At the ML-r2SCAN with spin–orbit coupling level, monoclinic rubidium strontium magnesium chloride Rb₂SrMgCl₆ (#14) shows a conduction band spin-splitting energy of 0 meV.

At the ML-r2SCAN with spin–orbit coupling level, monoclinic As (#6) shows a conduction band spin-splitting energy of 8 meV.